Values estimated by a neural network for known or invented materials (not calculations)

Y2In contact to AlGaN2(0001)
functional: ML-r²SCAN with HSE06 band edges
remark: this method failed a lab check
φBn: 1.14 eV

TiIr3 contact to 4H-SiC(000-1)
functional: ML-r²SCAN with HSE06 band edges
remark: this method failed a lab check
φBn: 1.32 eV

Pd2As contact to Si(111)
functional: ML-r²SCAN with HSE06 band edges
remark: this method failed a lab check
φBn: 0.61 eV

Zr2Ni on Ge(110)
functional: ML-r²SCAN with HSE06 band edges
remark: this method failed a lab check
φBn: 0.55 eV

Pd5B2 contact to AlGaSb2(001)
functional: ML-r²SCAN with HSE06 band edges
remark: this method failed a lab check
φBn: 0.52 eV

YB2 on InP(001)
functional: ML-r²SCAN with HSE06 band edges
remark: this method failed a lab check
φBn: 0.16 eV

TiSi2 contact to α-Ga2O3(0001)
functional: ML-r²SCAN with HSE06 band edges
remark: this method failed a lab check
φBn: 0.22 eV

IrGa contact to AlN(000-1)
functional: ML-r²SCAN with HSE06 band edges
remark: this method failed a lab check
φBn: 2.89 eV

SrVO3 contact to 4H-SiC(0001)
functional: ML-r²SCAN with HSE06 band edges
remark: this method failed a lab check
φBn: 1.33 eV

Ti3SiC2 contact to 6H-SiC(000-1)
functional: ML-r²SCAN with HSE06 band edges
remark: this method failed a lab check
φBn: 0.23 eV

V3Sn contact to GaN(000-1)
functional: ML-r²SCAN with HSE06 band edges
remark: this method failed a lab check
φBn: 0.83 eV

AuAl2 contact to GaN(0001)
functional: ML-r²SCAN with HSE06 band edges
remark: this method failed a lab check
φBn: 0.50 eV

MgIr2 on CdZnTe2(001)
functional: ML-r²SCAN with HSE06 band edges
remark: this method failed a lab check
φBn: 0.59 eV

Mo3S4 on Si(001), with segregated Pt
functional: ML-r²SCAN with HSE06 band edges
remark: this method failed a lab check
φBn: 0.52 eV

ZrGa2 contact to SiGe(110)
functional: ML-r²SCAN with HSE06 band edges
remark: this method failed a lab check
φBn: 0.52 eV

WIr contact to β-Ga2O3(100)
functional: ML-r²SCAN with HSE06 band edges
remark: this method failed a lab check
φBn: 0.57 eV